Surrogate-model predictions

m-HfO2, fluorine-arsenic pair (F_i–As_O); ML-predicted HSE06 hybrid DFT (remark: shallow levels aren't counted); charge-state transition level (2+/1+) referenced to the VBM 2.4 eV
α-Al2O3, potassium-nitrogen pair (K_i–N_O); ML-predicted HSE06 hybrid DFT (remark: shallow levels aren't counted); charge-state transition level (2+/1+) under the CBM 7.06 eV
4H-SiC in P63mc, N on C's site next to interstitial Co; ML-HSE06 hybrid DFT (remark: shallow levels aren't counted); charge-state transition level (1+/0) referenced to the VBM 2.31 eV
C in Fd-3m, oxygen-potassium pair (O_i–K_C); surrogate HSE06 hybrid DFT; pair binding energy (K_C (q = +1) + O_i (q = 0) → (K_C-O_i) (q = +1), positive if bound) 3.76 eV
diamond cubic Si in Fd-3m, Pd on Si's site next to interstitial O; ML-predicted HSE06 hybrid DFT (remark: shallow levels aren't counted); charge-state transition level (1+/0) referenced to the VBM 0.14 eV
β-Ga2O3 in C2/m, Mo on Ga's site next to Nb on Ga's site; ML-HSE06 hybrid DFT; pair binding energy (Mo_Ga (q = 0) + Nb_Ga (q = +1) → (Mo_Ga-Nb_Ga) (q = +1), positive if bound) 0.21 eV
wurtzite GaN in P63mc, Al on Ga's site next to interstitial O; ML-HSE06 hybrid DFT; pair binding energy (Al_Ga (q = 0) + O_i (q = -2) → (Al_Ga-O_i) (q = -2), positive if bound) 0.28 eV